# Properties predicted by machine learning for known or invented materials

[ML-r²SCAN+rVV10] CuC2S2O6F6 (R-3m): electron effective mass = 20.4 m_e
[ML-DFT (r2SCAN)] Pb2PdMoO6 (P21/m): electron effective mass = 1.95 m_e
[ML-DFT (r2SCAN)] CsZnScSe2S (Cmcm): electron effective mass = 0.95 m_e
[ML-r²SCAN+U] Ba3CoMoO6 (C2/c): electron effective mass = 5.3 m_e
[ML-DFT (r2SCAN)] NaCa2AmF8 (I4/mmm): electron effective mass = 32 m_e
[ML-r²SCAN+U+rVV10] KTi2Cl6 (C2/m): electron effective mass = 7.4 m_e
[ML-DFT (r2SCAN)] Sc2MnO5 (Cmc21): electron effective mass = 3.4 m_e
[ML-r²SCAN+rVV10] PrAuTe2 (Pbcm): electron effective mass = 0.39 m_e
[ML-HSE06 with spin-orbit coupling where it matters, over all directions] TlAsTeO6 (P312): electron effective mass = 0.48 m_e
[ML-r²SCAN+U] Ba2Sr3Mn5F20 (P21): electron effective mass = 0.56 m_e
[ML-r²SCAN+U+rVV10] TlGeGaCl6 (P312): electron effective mass = 1.05 m_e
[ML-r²SCAN+rVV10] Ba2BiPaS6 (C2/m): electron effective mass = 7.2 m_e
[ML-r²SCAN+U+rVV10] CuPO3F·2H2O (P-1): electron effective mass = 31 m_e
[ML-r²SCAN+rVV10] C18H28Br2 (P-1): electron effective mass = 3.7 m_e
[ML-DFT (r2SCAN)] Mg2ZnH2O2F4 (P21/c): electron effective mass = 0.52 m_e
[ML-r²SCAN+rVV10] Sb2WF14 (P-1): electron effective mass = 11.4 m_e
[ML-r²SCAN+rVV10] InLuS3 (I-4m2): electron effective mass = 0.32 m_e
[ML-r²SCAN+rVV10] Rb2Sc2PaTe6 (C2/m): electron effective mass = 1.65 m_e
[ML-r²SCAN+rVV10] CsYBeS3 (Cmcm): electron effective mass = 0.64 m_e
[ML-DFT (r2SCAN)] LiBO2 (P3121): electron effective mass = 0.71 m_e
[ML-DFT (r2SCAN)] BiNbO4 (P21): electron effective mass = 1.68 m_e
[ML-r²SCAN+rVV10] Rb2NaBiBr6 (P21/c): electron effective mass = 1.05 m_e
[ML-DFT (r2SCAN)] K2Cr2SiSe6 (C2/m): electron effective mass = 1.97 m_e
[ML-DFT (r2SCAN)] Ti2SnO6 (Ibam): electron effective mass = 1.58 m_e
[ML-r²SCAN+U] CuV3(BO3)4 (P1): electron effective mass = 7.8 m_e
[ML-r²SCAN+rVV10] Sb(N3)3 (P-1): electron effective mass = 1.52 m_e
[ML-r²SCAN+rVV10, without spin-orbit coupling, over all directions] La3MnO2(BH4)2Br4F (Pm): electron effective mass = 18.2 m_e
[ML-r²SCAN+rVV10] K6HgCl8 (Fm-3m): electron effective mass = 0.76 m_e
[ML-DFT (r2SCAN)] LuHgAsO4 (C2): electron effective mass = 0.64 m_e
[ML-DFT (r2SCAN)] RbRa2Nb3O10 (P4/mmm): electron effective mass = 0.44 m_e
[ML-DFT (r2SCAN)] BaAgBiF6 (P42nm): electron effective mass = 2.13 m_e
[ML-DFT (r2SCAN)] Ba3CaRe2N6 (P-3m1): electron effective mass = 1.33 m_e